BiTlRb$_{2}$F$_{6}$ [R3, #146] by ML-r²SCAN shifted to the HSE06 gap+SOC → predicted energy difference ΔE (absorption onset minus band gap) 0.059 eV
AlGaSr [Imm2, #44] by ML-DFT (r2SCAN) → interband ε$_{2}$ at 5 eV 4.13
MnCu$_{2}$S$_{3}$ [Cm, #8] by ML-r²SCAN+rVV10 → density ρ 4.37 g/cm³
CuMg2BiSe4 [I-42m] by ML-DFT (r2SCAN) → maximum longitudinal piezoelectric coefficient e$_{33}$* 0.29 C/m2